Values estimated by a neural network for real and hypothetical materials (not simulated directly).

1. SiC(110) (zinc blende type) with an Ir(001) overlayer: ML-r2SCAN+rVV10 with HSE06 band edges electron barrier 0.91 eV
2. scheelite-structured CaMoO<sub>4</sub>(001) with a Ta(110) overlayer: ML-r2SCAN+rVV10 with HSE06 band edges electron barrier 0.58 eV
3. Re(0001) on LaPO4(001) (monazite structure): ML-r2SCAN+rVV10 with HSE06 band edges electron barrier 3.13 eV
4. zircon-structured ScPO<sub>4</sub>(100) with a Ta(110) overlayer: ML-r2SCAN+rVV10 with HSE06 band edges electron barrier 1.90 eV